Estimates for ideal, clean interfaces

Crystal  Method  Remark  Result
bismuth iridate (100) (Fd-3m) on an indium monotelluride (100) (Fm-3m) substrate  surrogate r2SCAN+rVV10  -  separation work 1.38 J/m2
titanium monosilicide (001) (Pnma) on an AlGaN₂(100) (Pmc2₁) [wurtzite (11-20)] substrate  surrogate r2SCAN+rVV10  this method failed a lab check: work of separation  separation work 1.69 J/m2
Nb₅Se₄(110) (I4/m) on a tantalum monoboride (010) (Cmcm) substrate  surrogate r2SCAN+rVV10  -  separation work 3.06 J/m2
Nb₂B₃(010) (Cmcm) on a zinc fluoride (110) (P4₂/mnm) substrate  surrogate r2SCAN+rVV10  this method failed a lab check: work of separation  separation work 1.81 J/m2
barium zinc oxysulfide (010) (Cmcm) on a LaCuO₂(01-12) (R-3m) substrate  surrogate r2SCAN+rVV10  -  separation work 0.99 J/m2
Ba₃SnO(100) (Pm-3m) on a strontium bismuth tantalate (100) (Cmc2₁) substrate  surrogate r2SCAN+rVV10  this method failed a lab check: work of separation  separation work 1.8 J/m2
P6422 TaSi2(10-10) on Pm-3n Nb3Te(110)  surrogate r2SCAN+rVV10  -  separation work 4.8 J/m2
TiAl(101) on TiSi(210) (FeB structure)  surrogate r2SCAN+rVV10  this method has passed no lab check, and failed one on pairs that react  ideal work of separation (W_sep) 3.04 J/m2
gallium(010)/niobium disilicide (11−21) interface  surrogate r2SCAN+rVV10  this method has passed no lab check, and failed one on pairs that react  ideal work of separation (W_sep) 2.29 J/m2
Pt₂Si₃(10-10) (P6₃/mmc) on a Co₂FeAl(110) (Fm-3m) substrate  surrogate r2SCAN+rVV10  -  separation work 3.25 J/m2
Ag₂SiS₃(10-1) (P2₁/c) on a MgPSe₃(0001) (R-3) substrate  surrogate r2SCAN+rVV10  -  separation work 0.24 J/m2
Pbcn V2C(010) on Pmmn CuTe(001)  surrogate r2SCAN+rVV10  -  separation work 1.69 J/m2
arsenic(0001) (R-3m) on a bismuth oxyselenide (101) (I4/mmm) substrate  surrogate r2SCAN+rVV10  this method failed a lab check: work of separation  separation work 0.35 J/m2
niobium(100) (Im-3m) on a V₂B₃(010) (Cmcm) substrate  surrogate r2SCAN+rVV10  -  separation work 4.91 J/m2
lanthanum(001)/zinc fluoride (110) interface  surrogate r2SCAN+rVV10  this method failed a lab check: a work of adhesion's change between two substrates  ideal work of separation (W_sep) 2.3 J/m2
CuPN₂(100) (I-42d) on a CaCd₂P₂(0001) (P-3m1) substrate  surrogate r2SCAN+rVV10  -  separation work 1.51 J/m2